A fitted model's guesses for known or invented materials.

ML-r2SCAN+rVV10 gives the Ba-La-Cu compound BaLaCu2 (P-6m2) a bulk over shear modulus of 3.5.

ML-r2SCAN gives the Sr-Ir-Al compound SrIrAl5 (P4/mmm) a bulk over shear modulus of 1.3.

ML-r2SCAN gives the Y-Au-Pt-Al compound YAuPtAl (R32) a bulk over shear modulus of 3.3.

ML-r2SCAN predicts that the Cr-Co compound CrCo7 (Fmmm) has a bulk over shear modulus of 1.9.